Surrogate-model predictions

We ran estimated r²SCAN+rVV10 on orthorhombic platinum silicide (011)/rhombohedral MgAl2Se4(0001) (remark: this method failed a lab check: work of separation) and found that its separation work is 0.3 J/m².

We ran estimated r²SCAN+rVV10 on cubic cobalt(100)/silica(001) (I-42d) (remark: this method failed a lab check: work of separation) and found that its separation work is 2.2 J/m².